Surrogate-model predictions

We ran estimated r2SCAN+rVV10 on tetragonal Nb4O5 (201) grown on cubic K2PtCl6 (111) (remark: this method failed a lab check: work of separation) and found that its ideal work of separation is 1.29 J/m2.
When cubic Mo3Ge (111) grown on trigonal ZrTe2 (0001) is calculated with estimated r2SCAN+rVV10, the ideal work of separation is 1.82 J/m2.
We ran estimated r2SCAN+rVV10 on rhombohedral MoS2 (0001) grown on γ-KNO3 (11-20) and found that its ideal work of separation is 0.25 J/m2.
We ran estimated r2SCAN+rVV10 on cubic LaS (100) grown on full-Heusler Co2MnAl (111) and found that its ideal work of separation is 2.18 J/m2.